Predictions of a model fitted to DFT for known or invented materials.

Q: What does ML-r2SCAN+rVV10 with HSE06 band edges give for I4/mmm Ca4Sb2O(001) on P42/mmc PtS(110)?
A: The E_v(film) - E_v(substrate) is 0.49 eV.